Estimates for ideal, clean interfaces

[ML-estimated r2SCAN+rVV10] ScB12(110) with a Li(110) overlayer: interfacial work of separation = 3 J/m²